Predictions of a model fitted to DFT (not calculations)

When BaAg2PdF6 (space group C2/m) is calculated with ML-DFT (r2SCAN) (remark: without LO-TO splitting), the highest optical phonon frequency at Γ is 496 1/cm.
When the hexagonal TaB2 (10-12)/hexagonal SrIn2P2 (0001) interface is calculated with ML-r2SCAN+rVV10 with HSE06 band edges (remark: this method failed a lab check), the barrier height ΦBn is 0.87 eV.
We ran ML-hybrid DFT (HSE06) on the PtLi2S3(0001) surface (space group P-31m) (from the bulk band edges) and found that its valence band maximum below the vacuum level is 4.81 eV.
We ran ML-DFT (r2SCAN) on Bi2WSc6 (space group P-62m) and found that its free-carrier plasma frequency is 1.21 eV.
When Ga6InZn6 (space group Immm) is calculated with ML-DFT (r2SCAN), the free-carrier plasma frequency is 7.53 eV.
When a dilute Ru solute in Re (space group P63/mmc) is calculated with ML-DFT (r2SCAN), the solution energy relative to the elemental solute is -0.37 eV.
When an isolated Rh solute atom in body-centered cubic gold is calculated with ML-DFT (r2SCAN), the solution energy relative to the elemental solute is 0.53 eV.
We ran ML-hybrid DFT (HSE06) on Ag2LaO4 (space group C2/c) and found that its estimated Eg is 1.63 eV.
We ran ML-r2SCAN+U on Mn2CrTaO6 (space group P21/c) (remark: without LO-TO splitting) and found that its highest optical phonon frequency at Γ is 795 1/cm.
When NaMnAsPO7 (space group Fdd2) is calculated with ML-r2SCAN+U and HSE06, the ion-clamped dielectric constant is 3.22.
When amorphous Ti48Al28B16C8 oxide is calculated with ML-r2SCAN+rVV10 (remark: a learned potential made the glass), the mass density is 3.32 g/cm^3.
When silver lanthanum double molybdate (space group I-4) is calculated with ML-DFT (r2SCAN), the mh is 6.4 mₑ.
When a-Ge33As28Se39 (at.%) is calculated with ML-r2SCAN with HSE06's shift (remark: a learned potential made the glass; this method failed a lab check), the estimated Tauc gap is 0.98 eV.
We ran ML-DFT (r2SCAN) on a-SnO2–B2O3–BaO (78.2 mol% SnO2, 11.7 mol% B2O3, 10.1 mol% BaO) (remark: a learned potential made the glass) and found that its low-frequency dielectric constant is 12.7.
When AlLa on amorphous Al2O3 is calculated with ML-DFT (r2SCAN) (remark: a learned potential made the glass; this method failed a lab check), the effective metal work function is 3.37 eV.
We ran ML-DFT (r2SCAN) on the strontium titanium trioxide(110) surface (space group P4mm) (from the bulk band edges) and found that its valence band maximum below the vacuum level is 6.39 eV.
We ran an ML model of the study of a defect (r2SCAN, against HSE06's band edges) on a Li_Mg center in chalcopyrite magnesium germanium diarsenide (remark: further charges may be stable) and found that its formation energy of the defect with the Fermi level at mid-gap, under growth conditions that favour it is 0.43 eV.
When a H_i center in SnCsSe2S (space group P-1) is calculated with an ML model of the study of a defect (r2SCAN+rVV10, against HSE06's band edges) (remark: further charges may be stable), the formation energy of the defect with the Fermi level at mid-gap, under growth conditions that favour it is 1.01 eV.
When UScRb2Se4 (space group P2/m) is calculated with ML-r2SCAN+rVV10, the compression modulus is 42.8 GPa.
When a-Nb2O5–BaO–Y2O3 (31.5 mol% Nb2O5, 46.2 mol% BaO, 22.3 mol% Y2O3) is calculated with ML-r2SCAN with HSE06's shift (remark: a learned potential made the glass; this method failed a lab check), the estimated Tauc gap is 4.76 eV.
We ran ML-PBE0 on ordered Sr0.25Ca0.75O (space group R-3m) (remark: without LO-TO splitting) and found that its highest optical phonon frequency at Γ is 515 1/cm.
We ran ML-DFT (r2SCAN) on Ru in hcp Co at 650 K and found that its intergranular segregation free energy is -0.20 eV.
We ran an ML model of a dielectric-dependent hybrid + SOC on the BiScO3/PbSnO3 heterojunction grown on PbTiO3(001) (remark: this method failed a lab check) and found that its valence band offset (BiScO3 relative to PbSnO3) is 0.31 eV.
We ran ML-r2SCAN+rVV10 on Ga2Bi4S9 (space group P-3c1) and found that its G is 20.8 GPa.